Machine-learning estimates, not calculations

{"compound": "cubic SrHg(100) grown on monoclinic Nb2Se(001)", "method": "estimated r2SCAN+rVV10", "ideal work of separation (W_sep) [J/m^2]": 1.3}
{"compound": "P4/nmm ZrSiS(001) on I-42d CuBS2(101)", "method": "estimated r2SCAN+rVV10", "remark": "this method failed a lab check: work of separation", "ideal work of separation (W_sep) [J/m^2]": 0.6}
{"compound": "Mn5Si3-type Y5Si3(0001) grown on rhombohedral RbPrSe2(0001)", "method": "estimated r2SCAN+rVV10", "remark": "this method failed a lab check: work of separation", "ideal work of separation (W_sep) [J/m^2]": 0.8}
{"compound": "hexagonal TaS2(0001) grown on tetragonal CuAu(110)", "method": "estimated r2SCAN+rVV10", "ideal work of separation (W_sep) [J/m^2]": 1.2}
{"compound": "tetragonal Hf3Si2(100) grown on orthorhombic AgCuS(010)", "method": "estimated r2SCAN+rVV10", "remark": "this method failed a lab check: work of separation", "ideal work of separation (W_sep) [J/m^2]": 2.8}
{"compound": "hexagonal CaP(10-10) grown on cubic KBr(100)", "method": "estimated r2SCAN+rVV10", "ideal work of separation (W_sep) [J/m^2]": 0.6}
{"compound": "cubic PtAl(100) grown on rhombohedral La4Ti3O12(10-14)", "method": "estimated r2SCAN+rVV10", "remark": "this method failed a lab check: work of separation", "ideal work of separation (W_sep) [J/m^2]": 1.2}
{"compound": "orthorhombic ZrSi(001) grown on body-centered tetragonal In(101)", "method": "estimated r2SCAN+rVV10", "ideal work of separation (W_sep) [J/m^2]": 1.7}
{"compound": "trigonal MgBe2N2(0001) grown on cubic C(110)", "method": "estimated r2SCAN+rVV10", "ideal work of separation (W_sep) [J/m^2]": 1.2}
{"compound": "orthorhombic HfGeTe4(010) grown on tetragonal CuGaSe2(110)", "method": "estimated r2SCAN+rVV10", "ideal work of separation (W_sep) [J/m^2]": 0.3}
{"compound": "tetragonal V3B2(100) grown on rutile RuO2(100)", "method": "estimated r2SCAN+rVV10", "ideal work of separation (W_sep) [J/m^2]": 5.5}
{"compound": "cubic Si(110) grown on monoclinic AlNbO4(20-1)", "method": "estimated r2SCAN+rVV10", "ideal work of separation (W_sep) [J/m^2]": 0.8}
{"compound": "cubic ScSb(100) grown on rhombohedral NiS(11-20)", "method": "estimated r2SCAN+rVV10", "ideal work of separation (W_sep) [J/m^2]": 1.2}
{"compound": "hexagonal Pt2B(0001) grown on orthorhombic Ag2O3(010)", "method": "estimated r2SCAN+rVV10", "remark": "this method failed a lab check: work of separation", "ideal work of separation (W_sep) [J/m^2]": 3}
{"compound": "tetragonal YB4(001) grown on fcc Pd(100)", "method": "estimated r2SCAN+rVV10", "ideal work of separation (W_sep) [J/m^2]": 4}
{"compound": "413 MAX phase AlTi4N3(0001) grown on rhombohedral B6As(01-12)", "method": "estimated r2SCAN+rVV10", "remark": "this method failed a lab check: work of separation", "ideal work of separation (W_sep) [J/m^2]": 4.9}
{"compound": "C15 ZrW2(100) grown on cubic Fe3O4(100)", "method": "estimated r2SCAN+rVV10", "ideal work of separation (W_sep) [J/m^2]": 3.2}
{"compound": "P-3m1 PdTe2(0001) on I41/amd Mg2NF(101)", "method": "estimated r2SCAN+rVV10", "remark": "this method failed a lab check: work of separation", "ideal work of separation (W_sep) [J/m^2]": 0.5}
{"compound": "orthorhombic Fe3Al2Si4(010) grown on cubic RuAl(100)", "method": "estimated r2SCAN+rVV10", "ideal work of separation (W_sep) [J/m^2]": 6.4}
{"compound": "orthorhombic KAuO2(010) grown on tetragonal Ba3In2O6(001)", "method": "estimated r2SCAN+rVV10", "ideal work of separation (W_sep) [J/m^2]": 0.3}
{"compound": "tetragonal BiOCl(001) grown on cubic LaAlO3(110)", "method": "estimated r2SCAN+rVV10", "ideal work of separation (W_sep) [J/m^2]": 0.4}
{"compound": "I4/mmm TiAl3(001) on I4/mcm Ir3Si(101)", "method": "estimated r2SCAN+rVV10", "ideal work of separation (W_sep) [J/m^2]": 4.9}
{"compound": "hexagonal Hf3Al3C5(0001) grown on tetragonal NbP(101)", "method": "estimated r2SCAN+rVV10", "ideal work of separation (W_sep) [J/m^2]": 2.7}
{"compound": "rhombohedral NiS(11-20) grown on cubic ScAl3(111)", "method": "estimated r2SCAN+rVV10", "ideal work of separation (W_sep) [J/m^2]": 2.1}
{"compound": "ε-Cu15Si4(100) grown on cubic MgAu(100)", "method": "estimated r2SCAN+rVV10", "ideal work of separation (W_sep) [J/m^2]": 2.4}
{"compound": "tetragonal LaCuOS(102) grown on cubic BaO(100)", "method": "estimated r2SCAN+rVV10", "ideal work of separation (W_sep) [J/m^2]": 1}
{"compound": "orthorhombic W2C(010) grown on α-V3S(101)", "method": "estimated r2SCAN+rVV10", "ideal work of separation (W_sep) [J/m^2]": 5.1}
{"compound": "loellingite FeAs2(010) grown on hexagonal perovskite Ba5Nb4O15(0001)", "method": "estimated r2SCAN+rVV10", "ideal work of separation (W_sep) [J/m^2]": 0.4}
{"compound": "hexagonal NbN(10-12) grown on cubic SnTe(110)", "method": "estimated r2SCAN+rVV10", "remark": "this method failed a lab check: work of separation", "ideal work of separation (W_sep) [J/m^2]": 2.2}
{"compound": "rhombohedral NaHoS2(10-14) grown on orthorhombic SiS2(100)", "method": "estimated r2SCAN+rVV10", "ideal work of separation (W_sep) [J/m^2]": 0.2}
{"compound": "Fd-3m SrPd2(111) on Fm-3m Li2Te(111)", "method": "estimated r2SCAN+rVV10", "remark": "this method failed a lab check: work of separation", "ideal work of separation (W_sep) [J/m^2]": 1}
{"compound": "orthorhombic HfSi(110) grown on hexagonal Ru(10-11)", "method": "estimated r2SCAN+rVV10", "ideal work of separation (W_sep) [J/m^2]": 4.4}